Approximate values from a learned model for real and hypothetical materials (not first-principles results):

amorphous Si₀.₈₂Ta₀.₁₂Sc₀.₀₆O₁.₄₇₆N₀.₃₆₉ by an ML model of a learned potential => density 3.1 g/cm³
amorphous Sb66Ta34 oxynitride with 36% N by an ML model of a learned potential => density 6.0 g/cm³
amorphous As37Ge5Si58 by an ML model of a learned potential => density 3.9 g/cm³
amorphous Si₃₅S₆₅ by an ML model of a learned potential => density 1.8 g/cm³
amorphous Al45La37Ta13Si5 oxide by an ML model of a learned potential => density 5.2 g/cm³
amorphous Si84Y12Ti4 oxynitride with 38% N by an ML model of a learned potential => density 3.0 g/cm³
amorphous 81SiO₂-14.3Y₂O₃-4.8La₂O₃ (mol%) by an ML model of a learned potential => density 3.3 g/cm³
amorphous La₀.₅₉Si₀.₃₉Y₀.₀₂O₁.₀₉N₀.₄₀₃ by an ML model of a learned potential => density 5.2 g/cm³
amorphous As67Al27Y6 oxynitride with 37% N by an ML model of a learned potential => density 4.0 g/cm³
amorphous Ge₂₂As₂₅Ga₅Se₄₈ by an ML model of a learned potential => density 4.4 g/cm³
amorphous Sb₂₆Ge₂₀S₅₄ by an ML model of a learned potential => density 3.8 g/cm³
amorphous As₂₈Se₇₂ by an ML model of a learned potential => density 4.2 g/cm³
amorphous Si₀.₅₃Y₀.₄₇O₀.₉₃₈N₀.₅₅₁ by an ML model of a learned potential => density 4.1 g/cm³
amorphous Si12Se88 by an ML model of a learned potential => density 3.7 g/cm³
amorphous 21Ta₂O₅-40.8SiO₂-31.8MgO-6.4Al₂O₃ (mol%) by an ML model of a learned potential => density 4.5 g/cm³
amorphous Si₀.₆₃Mg₀.₂₅Sc₀.₁₂O₁.₃₅₈N₀.₂₂₁ by an ML model of a learned potential => density 2.7 g/cm³
amorphous S37Ta31Sc17Al15 oxynitride with 11% N by an ML model of a learned potential => density 4.6 g/cm³
amorphous 82.4SiO₂-14.7Y₂O₃-2.9La₂O₃ (mol%) by an ML model of a learned potential => density 3.2 g/cm³
amorphous Si₁₇Ge₉Te₇₄ by an ML model of a learned potential => density 4.8 g/cm³
amorphous Si₀.₈₉Y₀.₀₈Ta₀.₀₃O₁.₄₁₂N₀.₃₇₅ by an ML model of a learned potential => density 2.8 g/cm³
amorphous 66.7MgO-20.8Al₂O₃-5Ta₂O₅-7.5SiO₂ (mol%) by an ML model of a learned potential => density 3.6 g/cm³
amorphous Al₀.₄Si₀.₃₉La₀.₂₁O₀.₈₄₇N₀.₅₆₅ by an ML model of a learned potential => density 3.9 g/cm³
amorphous Si₀.₆₂Sc₀.₃₅Ti₀.₀₃O₁.₆₆₆N₀.₁₀₆ by an ML model of a learned potential => density 2.8 g/cm³
amorphous 43.9Al₂O₃-34.5MgO-11.5SiO₂-10.1TiO₂ (mol%) by an ML model of a learned potential => density 2.9 g/cm³
amorphous 74.2SiO₂-25.8La₂O₃ (mol%) by an ML model of a learned potential => density 4.1 g/cm³
amorphous Si37Ta37Y26 oxynitride with 40% N by an ML model of a learned potential => density 5.7 g/cm³
amorphous Sb₁₄Si₆Te₄₇S₃₃ by an ML model of a learned potential => density 4.6 g/cm³
amorphous Sr₀.₅₂Si₀.₄₈O₁.₂₂₉N₀.₁₆₈ by an ML model of a learned potential => density 3.7 g/cm³
amorphous Sb54Al29Mg10Ti7 oxynitride with 36% N by an ML model of a learned potential => density 4.6 g/cm³
amorphous Ge30Si16Se27Te27 by an ML model of a learned potential => density 4.4 g/cm³
amorphous 68.4SiO₂-25Y₂O₃-6.6La₂O₃ (mol%) by an ML model of a learned potential => density 3.9 g/cm³
amorphous Sb₁₂Ga₁₅Te₅₈Se₁₅ by an ML model of a learned potential => density 5.5 g/cm³